These calculated values have been blurred a little, so none is exact.

Estimated metastable transition level above valence band (-1/-2) for N on O's site next to O on N's site in Si2N2O (Cmc21) (approximate HSE06): about 4.8 eV.
The approximate HSE06 partition energy (inside Ge less inside Si) for Be replacing Ge or Si at the interface between Ge and the Si(111) substrate (1.95×10¹⁴ cm⁻²) is about -1.44 eV.
Using approximate r²SCAN+rVV10 with HSE06 band edges, we find that the conduction offset (film less substrate) for Ba2ZnBi2(110) (Ibam) grown on MgB7(011) (Imma) is -1.38 eV.
The approximate r2SCAN result for the top of the highest hop in which the guest moves of migration of the Fe_La–V_La pair in hexagonal La2O3 (P-3m1, trigonal, q = -3, unpaired electrons: 5) is 1.78 eV.
Entry for Cu hopping between interstitial positions in hexagonal BN (P6_3/mmc, hexagonal, q = 0, unpaired electrons: 1): approximate HSE06 migration barrier (within the (0 0 1) plane) = about 0.66 eV.
System: Mn hopping between interstitial positions in corundum Al2O3 (R-3c, rhombohedral, q = +1) (remark: At the highest saddle the closed shell isn't the lowest electronic state; If the spin changes on the way, to 4 unpaired electrons, the barrier in r2SCAN could be as low as 2.69 eV; If the spin changes on the way, to 4 unpaired electrons, the barrier in HSE06 could be as low as 2.47 eV; If the spin changes on the way, to 2 unpaired electrons, the barrier in r2SCAN in the smaller cell could be as low as 3.43 eV); functional: approximate HSE06; migration barrier (within the (0 0 1) plane): 4.55 eV.
